Estimates, from a fitted model

For each compound: ML-estimated bandgap [eV]; ML-estimated static dielectric constant ε(0); ML-estimated Young's modulus [GPa]; ML-estimated polycrystalline shear modulus [GPa]
SrCsAsS₄, 2.87 9 25.4 10.0
PtSnCs₄Br₁₂, 2.07 6.1 15.5 6.2
LaMnAs0.85B0.15O, 0.97 20 98 38.7
ZnGdRbS₃, 3.62 11 49.1 19.7
Li0.062Zn0.938O, 3.28 8 111 42.4
Al₃Mn₂Sb₃O₁₄, 3.04 11 223 89
CuCr₂S₀.₁O₃.₉, 1.77 11 167 65
CdSm₂S₄ (No. 220), 2.43 14 63 24.0
CaGeN2, 3.71 15 164 64
AgBTeO (No. 129), 2.00 10 35.0 13.2
Yb₀.₉₄Bi₀.₀₆Te, 1.33 14 65 26.4
Sn₀.₅Al₀.₅O₂, 4.63 11 297 114
Sr₅Au₃O₉F, 2.29 11 113 43.7
Fe₂Si₂Te₅Se, 0.84 14 42.5 16.7
GdInSb₂O₈, 3.49 13 176 69
CsPb₀.₄Sn₀.₆I₃, 1.31 27 19.2 7.4
Cu2ZnSn0.45Ge0.55S4, 1.80 10 84 32.1
Ga₀.₅₆In₁.₄₄Se₃, 2.01 11 44.0 16.7
SnH₅CI₂.₄₇Br₀.₅₃N₂, 1.70 7.1 13.8 5.5
YbLa₂SbTe₂O₄, 1.12 28 83 32.0
KNd2MgBiS6, 1.82 25 66 26.5
Cs₂AgLaBr₁.₄₅I₄.₅₅, 3.55 8 18.2 7.0
Ag2Zn2S3 (C2/c), 2.10 12 54 20.1
Li₂SrGeSe₄, 2.54 11 45.4 18.5